Estimated by a model fitted to DFT

ML-predicted r2SCAN+rVV10 predicts that PtTe₂(0001) (P3̄m1) on top of RbLuS₂(0001) (R3̄m) (remark: this method failed a lab check: work of separation) has a work of interfacial separation of 0.29 J/m^2. ML-predicted r2SCAN+rVV10 predicts that RuO₂(101) (P4₂/mnm) on top of ZrN(100) (Fm3̄m) has a work of interfacial separation of 3.11 J/m^2. ML-predicted r2SCAN+rVV10 predicts that Mo₃Ga(110) (Pm3̄n) on top of Ba₂Nb₅O₉(001) (P4/mmm) has a work of interfacial separation of 2.48 J/m^2. ML-predicted r2SCAN+rVV10 gives Pm-3m TiTc(100) on R-3m RbHoS2(10-11) (remark: this method failed a lab check: work of separation) a work of interfacial separation of 1.43 J/m^2.